Ca2Rh2Sn3 [C2/m]
functional: ML-r2SCAN
lowest plasmon: 14 eV

Zr4Ta5Zn2Ru3 [P-4m2]
functional: ML-r2SCAN
lowest plasmon: 18 eV

NiRuF [F-43m]
functional: ML-r2SCAN
lowest plasmon: 9 eV

orthorhombic GaNi2Hf2 [Immm, no. 71]
functional: ML-r2SCAN
lowest plasmon: 17 eV

orthorhombic Ta2Ti6C7 [Cmm2, no. 35]
functional: ML-r2SCAN
lowest plasmon: 21 eV

tetragonal CuTaTi [P4/nmm, no. 129]
functional: ML-r2SCAN
lowest plasmon: 17 eV

orthorhombic GaMoSc [Imma, no. 74]
functional: ML-r2SCAN
lowest plasmon: 17 eV

orthorhombic GaZnCuTi [Pmmm, no. 47]
functional: ML-r2SCAN
lowest plasmon: 15 eV

CaRh2Al10 [Cmcm]
functional: ML-r2SCAN
lowest plasmon: 17 eV

tetragonal Rh4MgSr2Ge3 [P-4m2, no. 115]
functional: ML-r2SCAN
lowest plasmon: 14 eV

tetragonal GaZnAu2Sr [I-4m2, no. 119]
functional: ML-r2SCAN
lowest plasmon: 10 eV

orthorhombic Ga6Zn6MgLaCa3 [Fmm2, no. 42]
functional: ML-r2SCAN
lowest plasmon: 13 eV

trigonal BiIn2ZrLa3Sb5 [P3m1, no. 156]
functional: ML-r2SCAN+rVV10
lowest plasmon: 13 eV

orthorhombic VNbB [Pnma, no. 62]
functional: ML-r2SCAN
lowest plasmon: 22 eV

monoclinic Al2Y3Te6 [C2/m, no. 12]
functional: ML-r2SCAN+rVV10
lowest plasmon: 15 eV

orthorhombic WCo3Cr2Sm [I2_12_12_1, no. 24]
functional: ML-r2SCAN
lowest plasmon: 14 eV

orthorhombic PdY3 [Imm2, no. 44]
functional: ML-r2SCAN
lowest plasmon: 12 eV

Sc5Ru4Zn [P4/mmm]
functional: ML-r2SCAN
lowest plasmon: 12 eV

orthorhombic AlMnTi [Imma, no. 74]
functional: ML-r2SCAN
lowest plasmon: 17 eV

monoclinic Ca5Ni6As10Au2 [Cm, no. 8]
functional: ML-r2SCAN
lowest plasmon: 16 eV

Cu6B3CN4 [P3m1]
functional: ML-r2SCAN
lowest plasmon: 9 eV

tetragonal PtSr3BO2N [P4/nmm, no. 129]
functional: ML-r2SCAN+rVV10
lowest plasmon: 5 eV

rhombohedral La4Sb2Se [R-3m, no. 166]
functional: ML-r2SCAN+rVV10
lowest plasmon: 12 eV

Zr3V2Te [Cmcm]
functional: ML-r2SCAN
lowest plasmon: 18 eV